Output of a DFT surrogate (not simulated directly):

With ML-r2SCAN, we obtain for Zn<sub>5</sub>Mo [#65] an elastic constant (C66) of 83.9 GPa. Calculations on RbPF<sub>4</sub> [#4] with ML-HSE06 yield an electronic polarisability of 6.18 Å³ per formula unit. Calculations on CsTcO<sub>4</sub>PCl [#19] with ML-r2SCAN yield a r2SCAN gap without the coupling of 1.85 eV. Calculations on FrMgP [P4/nmm] with ML-r²SCAN+rVV10 yield a formation energy with spin-orbit coupling of -0.77 eV/atom. With ML-HSE06, we obtain for TiCaNa<sub>2</sub>O<sub>4</sub> [#121] a predicted least direct gap of 5.90 eV. Calculations on Ca4Fe3Cu2Ir9Pd [Cm] with ML-r2SCAN yield a states at the Fermi level of 0.598 per eV per atom. With ML-r2SCAN, we obtain for SrIr2Zn5 [Immm] an absorption of a small sphere in water (400 to 700 nm) of 19.5 μm²/μm³. With ML-r²SCAN+rVV10, we obtain for SiBTeBr<sub>4</sub> [#46] a hole mass (along c) of 2.88 m_e. Calculations on Hg<sub>3</sub>AgCd<sub>9</sub>Ce<sub>2</sub>RbTe<sub>16</sub> [#2] (temp. 300 K) with ML-r²SCAN+rVV10 yield a median lifetime (heat carriers) of 8.1 ps. With ML-r2SCAN, we obtain for Co<sub>3</sub>FeTi<sub>2</sub> [#166] a highest plasma frequency of 3.59 eV. With ML-r2SCAN, we obtain for Na8PdCu5 [I-4] a resistivity times mean free path of 24.2 ×10⁻¹⁶ Ω m². With ML-r²SCAN+U, we obtain for Ge24Mo7WO48 [P-1] a distance to the next conduction band of its spin of 0.04 eV. Calculations on a tetragonal HfO<sub>2</sub>(100)/4H SiC(11-20) stack with ML-r²SCAN+rVV10 yield a shortest distance across of 1.66 Å. Calculations on In<sub>2</sub>Fe<sub>3</sub>Si<sub>3</sub>O<sub>12</sub> [#9] with ML-r²SCAN+U yield an isochoric specific heat at 298 K of 0.528 J/(g K). Calculations on C<sub>22</sub>H<sub>36</sub>Ga<sub>6</sub>MnO<sub>2</sub>Y<sub>4</sub> [#2] with ML-r²SCAN+rVV10 shifted to the HSE06 gap yield an efficiency of an ideal solar cell 0.5 μm thick by direct absorption of 0.9 %. With ML-r2SCAN, we obtain for AgNi<sub>3</sub>Y<sub>2</sub>As<sub>4</sub> [#115] a width of hyperbolic range of 0.000 eV.